## Nb3Sb in contact with HfSiO4, with 4.5 interfacial O atoms per nm²
ML-r²SCAN results
remark: a learned potential made the glass
unrelaxed work of separation: 1.49 J/m²

## Zr3Ni in contact with Al2O3, with 7 interfacial O atoms per nm²
ML-r²SCAN results
remark: a learned potential made the glass
unrelaxed work of separation: 2.75 J/m²

## FeNb on amorphous ZrO2
ML-r²SCAN results
remark: a learned potential made the glass
unrelaxed work of separation: 3.20 J/m²

## AlMo in contact with Al2O3, with 2 interfacial O atoms per nm²
ML-r²SCAN results
remark: a learned potential made the glass
unrelaxed work of separation: 2.00 J/m²

## TcNb in contact with Al2O3
ML-r²SCAN results
remark: a learned potential made the glass
unrelaxed work of separation: 2.57 J/m²

## Co3Ta in contact with SiO2
ML-r²SCAN results
remark: a learned potential made the glass
unrelaxed work of separation: 1.37 J/m²

## IrTi in contact with HfSiO4
ML-r²SCAN results
remark: a learned potential made the glass
unrelaxed work of separation: 2.24 J/m²

## largely disordered BeIr in contact with ZrO2
ML-r²SCAN results
remark: a learned potential made the glass
unrelaxed work of separation: 3.24 J/m²

## Mo3Sc in contact with ZrO2
ML-r²SCAN results
remark: a learned potential made the glass
unrelaxed work of separation: 3.87 J/m²

## largely disordered ZrTa in contact with HfO2
ML-r²SCAN results
remark: a learned potential made the glass
unrelaxed work of separation: 3.83 J/m²

## crystalline Ti3Be on amorphous Al2O3
ML-r²SCAN results
remark: a learned potential made the glass
unrelaxed work of separation: 4.14 J/m²

## Ir3Mg in contact with Al2O3
ML-r²SCAN results
remark: a learned potential made the glass
unrelaxed work of separation: 2.07 J/m²

## Be3Si in contact with ZrO2
ML-r²SCAN results
remark: a learned potential made the glass
unrelaxed work of separation: 3.02 J/m²

## Y3Ti in contact with Al2O3
ML-r²SCAN results
remark: a learned potential made the glass
unrelaxed work of separation: 4.08 J/m²

## Ru3Sr in contact with ZrO2
ML-r²SCAN results
remark: a learned potential made the glass
unrelaxed work of separation: 2.42 J/m²

## Ti3Cd in contact with HfSiO4
ML-r²SCAN results
remark: a learned potential made the glass
unrelaxed work of separation: 1.67 J/m²